At the ML-r2SCAN level, amorphous SiO2/HfO2 with an oxide layer of 75% Ti and 25% Ge (remark: a learned potential made the glass; this method failed a lab check; the HfO2 is largely crystalline) shows a change in threshold voltage of -0.081 V.